Machine-learning estimates, not calculations

Crystal & Method & Remark & Work per unit area to separate the interface into two free surfaces [J/m2] \\
\hline
rhombohedral Ge4As2Te7(0001) on top of tetragonal XeF2(101) & estimated r²SCAN+rVV10 & - & 0.22 \\
cubic MgCu2(110) on top of hexagonal Ru(10-11) & estimated r²SCAN+rVV10 & - & 3.91 \\
Pm-3m YbHg(111) on Im-3m Ir3Ge7(110) & estimated r²SCAN+rVV10 & - & 2.2 \\
P6/mmm YbSi2(11-20) on P63mc CdSe(10-10) & estimated r²SCAN+rVV10 & this method failed a lab check: work of separation & 0.89 \\
P-6m2 TaN(10-10) on Im-3m K(100) & estimated r²SCAN+rVV10 & - & 1.08 \\
trigonal Ti2O(10-10) on top of rhombohedral RbLuO2(0001) & estimated r²SCAN+rVV10 & this method failed a lab check: work of separation & 0.49 \\
cubic Ta(110) on top of rhombohedral NaTmS2(10-14) & estimated r²SCAN+rVV10 & this method failed a lab check: work of separation & 1.85 \\
orthorhombic Cu3Al(100) on top of cubic CuCl(110) & estimated r²SCAN+rVV10 & this method failed a lab check: work of separation & 1.13 \\